# Learned estimates of DFT results

formula & functional & interface energy per unit area [J m-2] \\
\hline
Fe$_{3}$Ge/H-terminated diamond (001) metal-semiconductor junction & ML-DFT (r2SCAN) & 2.6 \\
Nb$_{3}$Te/3C-SiC (001) metal-semiconductor junction & ML-DFT (r2SCAN) & 1.8 \\
YRh$_{5}$/Cd$_{2}$SeTe (110) metal-semiconductor junction & ML-DFT (r2SCAN) & -0.2 \\
Y5Si3 on O-terminated diamond(001) & ML-DFT (r2SCAN) & -5.4 \\
ZrVSi/GaN (10$\bar{1}$0) metal-semiconductor junction & ML-DFT (r2SCAN) & 0.9 \\
V on N-terminated diamond(001) & ML-DFT (r2SCAN) & 0.8 \\
NbAu2 on BAs(110) & ML-DFT (r2SCAN) & 1.5 \\
Ru on O-terminated diamond(111) & ML-DFT (r2SCAN) & -0.4 \\
YIr/AlN (000$\bar{1}$) metal-semiconductor junction & ML-DFT (r2SCAN) & 1.6 \\
Ta$_{2}$Ni/AlN (10$\bar{1}$0) metal-semiconductor junction & ML-DFT (r2SCAN) & 2.5 \\
ScNiSi on SiGe(001) & ML-DFT (r2SCAN) & 0.8 \\
ScPt/CdSe (10$\bar{1}$0) metal-semiconductor junction & ML-DFT (r2SCAN) & -0.3 \\